amorphous germanium-silicon-tellurium-sulfur (33 at.% Ge, 16 at.% Si, 11 at.% Te and 40 at.% S) / ML-r2SCAN with HSE06's shift (remark: a learned potential made the glass; this method failed a lab check) / predicted optical band gap (Tauc): 1.00 eV
amorphous Si$_{19.4}$Al$_{10.3}$Y$_{8.7}$B$_{2.9}$O$_{32.9}$N$_{25.8}$ / ML-r2SCAN with HSE06's shift (remark: a learned potential made the glass; this method failed a lab check) / predicted optical band gap (Tauc): 4.70 eV
amorphous Si$_{32.4}$Ca$_{1.4}$O$_{66.2}$ / ML-r2SCAN with HSE06's shift (remark: a learned potential made the glass; this method failed a lab check) / predicted optical band gap (Tauc): 7.61 eV
amorphous Sc$_{23.5}$Y$_{14}$B$_{6.1}$O$_{38.3}$N$_{18}$ / ML-r2SCAN with HSE06's shift (remark: a learned potential made the glass; this method failed a lab check) / predicted optical band gap (Tauc): 3.70 eV
amorphous gallium-arsenic-tellurium (28 at.% Ga, 31 at.% As and 41 at.% Te) / ML-r2SCAN with HSE06's shift (remark: a learned potential made the glass; this method failed a lab check) / predicted optical band gap (Tauc): 0.87 eV
amorphous Ti85La8Nb7 oxide / ML-r2SCAN with HSE06's shift (remark: a learned potential made the glass; this method failed a lab check) / predicted optical band gap (Tauc): 4.05 eV
amorphous Bi$_{23.6}$Al$_{16.4}$O$_{60}$ / ML-r2SCAN with HSE06's shift (remark: a learned potential made the glass; this method failed a lab check) / predicted optical band gap (Tauc): 3.43 eV
amorphous Si$_{26.2}$Al$_{16.1}$O$_{20.2}$N$_{37.5}$ / ML-r2SCAN with HSE06's shift (remark: a learned potential made the glass; this method failed a lab check) / predicted optical band gap (Tauc): 4.87 eV